Task: estimate the ML-r2SCAN result for vanadium in titanium at 800 K.
Answer: grain-boundary segregation free energy ΔG_seg -0.24 eV

Task: estimate the ML-HSE06 result for SrSnF6 (Fm-3m).
Answer: high-frequency relative permittivity 1.86

Q: What does ML-r2SCAN give for a pair of Pd_Y and Y_Pd antisite defects in orthorhombic Y6Pd5Cu intermetallic (No. 65) (charge: 0)?
A: The formation energy of a close antisite pair is 2.55 eV.

Task: estimate the ML-r2SCAN result for Fe2Cu2CSe8 (Pc).
Answer: ΔEf -0.10 eV atom⁻¹

Q: What does ML-r2SCAN give for the (001) surface of Ag5Hg2Sc5(TeO4)12 (P2/m)?
A: The γ_surf is 0.69 J/m².

Task: estimate the ML-r2SCAN+rVV10 result for cubic Li2O (111) covered by tetragonal NbRu (101) (remark: this method failed a lab check).
Answer: separation work 0.95 J/m²

Task: estimate the ML-r2SCAN result for the (10-119) surface plane of rhombohedral NaNpBe21Si3N20 (No. 166) (from the bulk band edges).
Answer: valence band maximum below the vacuum level 3.82 eV

Q: What does ML-r2SCAN+rVV10 give for orthorhombic Si6P4Au5Se6S4 (No. 38)?
A: The intraband plasma frequency is 1.68 eV.

Task: estimate the ML-HSE06 result for trigonal strontium manganese scandium telluride Sr3Mn2ScTe9 (No. 164).
Answer: predicted band gap 0.00 eV

Task: estimate the ML model of the study of adsorption in HSE06+D4 (starting from r2SCAN's structures) result for the (10-12) surface of MgNb6Pb2O18 (P-31m).
Answer: adsorption energy of hydrogen from HSE06 with the D4 dispersion correction 0.13 eV

Q: What does an ML model of a dielectric-dependent hybrid + SOC give for β-Al1.25In0.5Ga0.25O3/β-AlInxGa1−xO3 (x = 0.5) on a (001) β-AlGaO3 substrate (remark: this method failed a lab check)?
A: The valence-band offset (β-Al1.25In0.5Ga0.25O3 minus β-AlIn0.5Ga0.5O3) is -0.14 eV.

Task: estimate the ML-r2SCAN+U+rVV10 result for monoclinic Na2Fe2PI4Cl8 (No. 14) (remark: without LO-TO splitting).
Answer: ω_max(Γ) 445 cm-1

Task: estimate the ML-r2SCAN+U result for triclinic Si4GePt3O16 (No. 1).
Answer: elastic shear modulus 64 GPa

Q: What does ML-HSE06 + SOC give for In0.0625Al0.5Ga0.4375Sb/AlxGa1−xSb (x = 0.9375) on a (001) AlSb substrate (remark: this method failed a lab check)?
A: The valence-band offset (In0.0625Al0.5Ga0.4375Sb minus Al0.9375Ga0.0625Sb) is 0.22 eV.

Task: estimate the ML model of a dielectric-dependent hybrid + SOC result for β-Al1.25Sc0.5Ga0.25O3/β-Ga2O3 on a (001) β-Al1.25In0.5Ga0.25O3 substrate (remark: this method failed a lab check).
Answer: valence-band offset (β-Al1.25Sc0.5Ga0.25O3 minus β-Ga2O3) -0.21 eV

Task: estimate the ML-r2SCAN result for orthorhombic Gd3Pa intermetallic (No. 19).
Answer: intraband plasma frequency 1.83 eV

Task: estimate the ML-r2SCAN+rVV10 result for C12H20S6 (I41/a).
Answer: hole effective mass mp* 6.8 m₀

Task: estimate the ML-r2SCAN+rVV10 result for C15H8BrNAs2 (P-1).
Answer: ΔEf 0.11 eV atom⁻¹

Task: estimate the ML model of a dielectric-dependent hybrid + SOC result for SrZrO3/SrSnO3 on SrHf0.75Ti0.25O3(001) (remark: this method failed a lab check).
Answer: conduction-band offset (SrSnO3 minus SrZrO3) -1.79 eV

Q: What does ML-r2SCAN give for orthorhombic Sc3TeS (No. 62)?
A: The B0 is 82 GPa.

Q: What does ML-r2SCAN give for monoclinic Li3Y3Lu2Cu6PtO20 (No. 15)?
A: The hole effective mass mp* is 4.9 m₀.

Q: What does ML-r2SCAN+rVV10 give for tetragonal Rb6BaThCrSe8 (No. 115)?
A: The electron effective mass m* is 5.4 m₀.

Q: What does ML-r2SCAN give for the (100) surface plane of tetragonal Ca4Ge3O10 (No. 139) (from the bulk band edges)?
A: The valence band maximum below the vacuum level is 5.51 eV.

Q: What does ML-r2SCAN+rVV10 give for C16H15FLu2Pd (C2/c)?
A: The electron effective mass m* is 3.0 m₀.